Properties predicted by machine learning for known or invented materials (not simulated directly).

Within ML-r2SCAN, quasi-harmonic to first order, PdSb (#194) is found to have a mean linear thermal expansion at 300 K by r2SCAN of 13.0 10⁻⁶/K.